Estimated by a model fitted to DFT

Task: estimate the ML-estimated HSE06 result for the Hf_Sn-Te_O complex in rutile SnO2.
Answer: binding energy (positive if they attract) (Hf_Sn(0) + Te_O(+4) → Hf_Sn–Te_O(+4)) 0.72 eV